Estimated by a model fitted to DFT

ML-r2SCAN+rVV10 predicts that Zr<sub>3</sub>O(10-11) deposited on ZrB<sub>2</sub>(11-20) has a work of separation of 3.9 J/m2.

ML-r2SCAN+rVV10 gives CdZnTe<sub>2</sub>(100) [zincblende (110)] deposited on cubic GaN(111)B a work of separation of 1.04 J/m2.

ML-r2SCAN+rVV10 predicts that Be(0001) on BaWO4(101) (scheelite structure) (remark: this method failed a lab check: a work of adhesion's change between two substrates) has a work of separation of 0.44 J/m2.

ML-r2SCAN+rVV10 predicts that PrHg(110) deposited on Sr<sub>3</sub>V<sub>2</sub>O<sub>8</sub>(01-12) (remark: this method failed a lab check: work of separation) has a work of separation of 1.33 J/m2.

ML-r2SCAN+rVV10 gives ScAl<sub>3</sub>(100) deposited on PbClF(001) (remark: this method failed a lab check: work of separation) a work of separation of 0.88 J/m2.

ML-r2SCAN+rVV10 predicts that SnSe(100) [Pnma] deposited on KLaTe<sub>2</sub>(01-12) has a work of separation of 0.27 J/m2.

ML-r2SCAN+rVV10 gives TiGa<sub>3</sub>(001) deposited on α-W(111) a work of separation of 4.53 J/m2.

ML-r2SCAN+rVV10 predicts that AgCuS(010) deposited on NdB<sub>3</sub>O<sub>6</sub>(10-1) has a work of separation of 0.44 J/m2.